# Properties predicted by machine learning for real and hypothetical materials (not first-principles results)

ML-r2SCAN+rVV10 run on bilayer FeBr2 (remark: this method failed a lab check) finished: work of separation W_sep = 0.214 J/m²
ML-r2SCAN run on ErSb/Si(001) Schottky contact, with interfacial Te finished: interfacial energy = 0.94 J/m²
ML-r2SCAN+rVV10 with HSE06 band edges run on 1L-BiOCl in contact with Pt(100) (remark: this method failed a lab check) finished: electron Schottky barrier = 0.16 eV
ML-HSE06 run on Ag2Ti4O9 [C2/m], Pd on O's site (remark: further charges may be stable) finished: (0/+) donor level above the valence band = 1.52 eV
ML-r2SCAN run on Al4Ti3C6 [R-3m] (remark: without LO-TO splitting) finished: highest optical phonon frequency at Γ = 814 cm^-1
ML-r2SCAN+rVV10 with HSE06 band edges run on La(001)/MoO3(100) finished: electron Schottky barrier = 0.40 eV
ML-RPBE run on CaMo3 [Pm-3n], (100) slab finished: RPBE adsorption energy of OH = -1.87 eV
ML-r2SCAN run on CaSb2Se2F4 [I4/mmm] finished: electron band mass = 0.232 m_0